To the reader: each result here is what a machine-learned model estimates the named functional would give, not a calculation or measurement. Some random noise has been added.

Based on surrogate DFT-HSE06, the interstitial-to-cluster binding energy for an interstitial Mo atom trapped by a vacancy with two S on neighbouring lattice sites in α-germanium (remark: all defects neutral) is estimated at 2.3 eV.
Surrogate DFT-HSE06 puts the incremental interstitial binding energy for the B_i defect trapped by the vacancy-centred Bi3V cluster in diamond cubic Si (Fd-3m) (remark: all defects neutral) at 4.09 eV.
Turning to Au on Ge's site next to interstitial N in diamond-cubic Ge (Fd-3m), the surrogate DFT-HSE06 binding energy of the complex for neutral pair from neutral constituents (positive if bound) amounts to about 1.1 eV.
Q: What is the surrogate DFT-HSE06 binding energy (positive if they attract) (between neutral defects) for the complex formed by sulfur on a lattice site and a hafnium interstitial defect in diamond-cubic germanium (Fd-3m, cubic)? A: 2.1 eV.
Surrogate DFT-HSE06 puts the binding energy of the complex (neutral defects, energy cost of separating the pair) for the Zr interstitial complexed with substitutional vanadium on the Si site in zincblende Si0.5Ge0.5 (F-43m, an ordered alloy) at 1.7 eV.
Checked the surrogate DFT-HSE06 binding energy Eb (isolated defects minus complex) for neutral defects for Sb on Ge's site next to interstitial Na in zinc-blende SiGe (F-43m, an ordered alloy) and got 0.2 eV.
What does surrogate DFT-HSE06 give for the binding energy of the complex for neutral defects (positive means attraction) of the Mo(i)–Sc(i) complex in diamond cubic Si? 1.3 eV.
The interstitial trapping energy (energy before capture minus energy after, neutral charge states throughout) for the W_i defect held at the vacancy-centred Se4V cluster in diamond-cubic germanium, according to surrogate DFT-HSE06, is 1.7 eV.
Within surrogate DFT-HSE06, the binding energy of the added interstitial for the defect in Si-I made by adding one Mo atom in an interstitial position to a monovacancy with one Be substituted in its first shell (remark: all defects neutral) comes to 3.1 eV.
The surrogate DFT-HSE06 value of the total neutral-cluster binding energy for the dopant-decorated vacancy CSnV in diamond cubic Si is 1.5 eV.
The table lists the surrogate DFT-HSE06 total binding energy (neutral cluster relative to all its separate neutral parts, positive if bound) for a single Al3BV defect in Ge as 1.1 eV.
The table lists the surrogate DFT-HSE06 binding energy (positive if they attract) (between neutral defects) for the complex formed by S on a lattice site and a Ru interstitial defect in germanium as 1.4 eV.
Modelling Co on Si's site next to Zr on Si's site in diamond cubic Si (Fd-3m) with surrogate DFT-HSE06, one finds that the binding energy Eb (positive means attraction) for neutral defects is 1.7 eV.
Evaluating the sequential binding energy (energy with which the preformed neutral cluster holds one further neutral interstitial) for the vacancy-dopant cluster Mg4V in diamond cubic Si (Fd-3m) after capturing an extra Ag atom between lattice sites with surrogate DFT-HSE06 gives 3.6 eV.
The surrogate DFT-HSE06 sequential binding energy (energy with which the preformed neutral cluster holds one further neutral interstitial) for the Hf interstitial attached to a single Sb3V defect in α-Ge is 2.2 eV.
Here the trapping energy (energy released when the neutral cluster binds one more neutral interstitial) for the Na_i defect trapped by a vacancy with one Te on neighbouring lattice sites in diamond-cubic germanium (Fd-3m) is given by surrogate DFT-HSE06 as about 1.9 eV.
